# Learned estimates of DFT results (not calculations)

interface of Ga₀.₈₇₅Al₀.₁₂₅As with In₀.₇₅Ga₀.₂₅As₀.₁₈₇₅P₀.₈₁₂₅ grown on In₀.₁₈₇₅Al₀.₈₁₂₅P(001) by ML-HSE06 with spin–orbit coupling (remark: this method failed a lab check) -> hole barrier from the first layer into the second 0.16 eV